Predictions of a model fitted to DFT for real and hypothetical materials

When amorphous Te-Ga-Ge (15 at.% Ga and 7 at.% Ge, balance Te) is calculated with ML-r²SCAN+rVV10 (remark: a learned potential made the glass), the density is 5.48 g/cm³.
We ran ML-r²SCAN+rVV10 on amorphous titanium yttrium oxide (Y/(Ti+Y) = 0.47) (remark: a learned potential made the glass) and found that its density is 4.61 g/cm³.